Estimates, from a fitted model

For each compound: ML-estimated band gap [eV]; ML-estimated formation energy [eV/atom]
Re0.3Xe0.7: 3.77 -0.08
B5ClH2Mg2O10: 7.09 -2.5
Na4Pr5Ti6P3O29: 3.51 -3.2
Br3Sc: 3.95 -2.0
Pt0.291Zn0.679S2: 1.68 -0.53
Ag2CdO4Sn: 2.00 -1.1
In1.15Ga0.85HgSe4: 1.68 -0.58
Li4.44Cr0.56TeO6: 2.73 -2.1
Be2.92Cd0.08SSe2: 3.93 -1.0
InMgPSe: 2.27 -0.8
HfSiTe4: 0.79 -0.59
BeSb2Si0.96Sn0.04: 1.07 0.00
In2Te1.4Se1.6: 1.36 -0.54
Rb3Tb1.8Zr0.2DyTe6: 1.88 -1.5
Hg0.93Cd0.07Te: 0.16 -0.18
In0.94Ga0.06As: 0.46 -0.29
AlBr4K: 5.75 -1.7
MoSe1.6Te0.4: 1.44 -0.68
Hg7.5As4Cl5.6O0.4: 1.85 -0.47
Cd0.5Mg0.5O: 3.57 -2.2
Cs4Al4Si19: 1.23 -0.10
I8Zr3: 0.58 -1.1
Cu0.58Ag0.42In5S8: 1.46 -0.69
K0.25Cs0.75Cl [Fm-3m]: 7.99 -2.3
LaMn4AsO7: 3.09 -2.2
Gd0.85Ho0.15Cu3S3: 1.65 -1.0
Ni4O7P2: 3.85 -1.8
CuDy3Se7Si: 2.02 -1.5
Ba0.95Cd0.05Fe1.79Se3 [Pnma]: 0.27 -1.0
Ga0.9Hg0.1Sb0.21Te0.79: 1.02 -0.40
SeSi2Te9Zn2Zr2: 0.75 -0.64
AlAs0.98P0.02 [F-43m]: 2.17 -0.60